{"compound": "Mo3SnAl4Mn4C4", "space_group": "Fmmm, No. 69", "system": "(001) surface", "method": "ML-r²SCAN", "surface energy σ [J/m^2]": 1.15}
{"compound": "Tc4Os4CN", "space_group": "R-3m", "system": "(10-14) surface", "method": "ML-r²SCAN", "surface energy σ [J/m^2]": 3.21}